Output of a DFT surrogate for known or invented materials (not simulated directly).

Calculations on Ba6In2ClO8F(210) surface [P21, monoclinic] (from the bulk band edges) with ML-DFT-HSE06 yield an ionisation energy of 4.49 eV.
Calculations on AgScO2 [C2/c, monoclinic] with ML-r2SCANh (remark: without LO-TO splitting) yield an ω_max(Γ) of 632 1/cm.
With ML-DFT-r2SCAN, we obtain for Ru3Lu on top of Al2O3 (remark: a learned potential made the glass; this method failed a lab check) a gate electrode EWF of 3.87 eV.
With ML-DFT-r2SCAN, we obtain for the (013) surface of Zr5GaC2 [Immm] an electron work function of 3.50 eV.
Calculations on a film of Nb3Ga on ZnO(10-10) with ML-DFT-r2SCAN yield an energy per unit interface area of 0.29 J m⁻².
With ML-r2SCAN+rVV10 with HSE06 band edges, we obtain for the In(101)/Pb-ended PbTiO3(100) interface a barrier height ΦBn of 1.08 eV.
Calculations on Na2B2Se7 [C2/c, monoclinic] with ML-DFT-r2SCAN yield an effective hole mass of 1.67 m₀.
With ML-DFT-r2SCAN, we obtain for crystalline HfNbN2 on top of Al2O3, with 2 O/nm² at the interface (remark: a learned potential made the glass; this method failed a lab check) a gate electrode EWF of 4.12 eV.
Calculations on F-43m GaN(110) deposited on P-62m TaN(10-11) with ML-r2SCAN+rVV10 (remark: this method failed a lab check) yield an ideal work of separation of 2.53 J m⁻².
Calculations on Sm2Ga2Si2Ni2Mo5(11-21) surface [P-62m, hexagonal] with ML-DFT-r2SCAN yield an adsorption energy E_ads of H at the r2SCAN level of -1.18 eV.
Calculations on TiAl(101) on Na2O(110) (antifluorite structure) with ML-r2SCAN+rVV10 (remark: this method failed a lab check) yield an ideal work of separation of 1.68 J m⁻².
With ML-r2SCAN+rVV10 with HSE06 band edges, we obtain for single-layer ZrSe2/Ni(111) (remark: this method failed a lab check) a barrier height ΦBn of 0.30 eV.
With ML-r2SCAN on a learned potential's paths, we obtain for Pt migration by the vacancy mechanism in MnPt7 [Fm-3m] (path: the easiest) a migration barrier of 1.45 eV.
Calculations on a phosphorus-for-chromium substitution in CrAsSe3 [Pnma, orthorhombic] (growth conditions giving the lowest defect formation energy) with ML-r2SCAN+rVV10 with HSE06 band edges (remark: further charges may be stable) yield a midgap formation energy of 0.85 eV.
Calculations on Ag(OCl)F [P212121, orthorhombic] with ML-r2SCAN+U yield an effective hole mass of 3.6 m₀.
Calculations on GaScWO6 [P42nm] with ML-DFT-HSE06 yield an electronic dielectric constant of 4.70.